Rough figures, taken from calculations and perturbed at random.

The short answer is that the approximate r²SCAN+rVV10 with HSE06 band edges conduction offset (film less substrate) for tetragonal HgCdTe2(100) [zincblende (110)] with an orthorhombic GeAsSe(001) overlayer is about 1.54 eV.
The binding energy (positive if they attract) (between neutral defects) for Sr replacing Hf complexed with Sc replacing Hf (Sr_Hf–Sc_Hf) in m-hafnium(IV) oxide (remark: the host may rearrange around Sc_Hf–Sr_Hf(0); the host may rearrange around Sr_Hf(0)), according to approximate hybrid DFT (HSE06), is 0.89 eV.
Within approximate hybrid DFT (HSE06), the binding energy (positive if they attract) (between neutral defects) for Te replacing Sb complexed with Si replacing Sb (Te_Sb–Si_Sb) in GaSb (gallium(III) antimonide) comes to about 0.98 eV.
We consider C in place of As at the interface of In0.5Al0.5As on In0.5Ga0.5As(001) (1.44×10¹⁴ per cm²), for which the approximate DFT (r2SCAN) segregation energy (from the interior of In0.5Ga0.5As) is -0.19 eV.
We consider Al for Ge in the film (site 6, with 3 Ti, 1 Ge and 2 Si as neighbours) at a contact of amorphous Ti0.33(Si,Ge)0.67 on Si0.5Ge0.5, sample 3, for which the approximate r²SCAN (Ansatz, unrelaxed, k points: 2) segregation energy from the bulk is about -0.7 eV.
For Mn at an interstitial site complexed with a substitutional B impurity (Mn_i–B_Si) in Si (elemental silicon), approximate hybrid DFT (HSE06) gives the binding energy (positive if they attract) (Fermi level at mid-gap) as 0.32 eV.
If approximate DFT (r2SCAN) is used for diffusion of O-site N via O vacancies in HfO2 (hafnium(IV) oxide) (P2_1/c, No. 14, monoclinic, q = -1), the resulting migration barrier (along [0 1 0]) is 2.90 eV.
[approximate DFT (r2SCAN)] The segregation energy (from the interior of Si) for Tl_Ge or Tl_Si at the interface between Si and the Si0.75Ge0.25(001) substrate (1.66×10¹⁴ cm⁻²) (remark: the alloy is an ordered stand-in) is about -0.18 eV.
Modelling Tl in place of Ge or Si at the interface of Si0.5Ge0.5 on Si(110) (1.19×10¹⁴ per cm²) (remark: the alloy is an ordered stand-in) with approximate DFT (r2SCAN), one finds that the energy relative to the main interface site (in place of Ge, in the interior of Si0.5Ge0.5) is about 0.04 eV.
Evaluating the hole barrier for a ZrN contact on GaAs(110) (remark: this method failed a lab check: a barrier's change between two contacts on one III–V crystal; this method failed a lab check: a barrier's change between two nitrides or other such compounds on Si or Ge) with approximate r²SCAN with HSE06 band edges gives 0.6 eV.
Evaluating the unrelaxed work of separation for ML SnS2 in contact with Tl(0001) with approximate r²SCAN+rVV10 gives about 0.79 J/m².
For the shift of the electron barrier of the P-on-Si defect in atomic layer 3 (site 1, next to 4 Si atoms) of the Si/amorphous Zr0.50Si0.50 junction, sample 3, approximate r²SCAN (VASP, relaxed) yields about -0.52 eV.
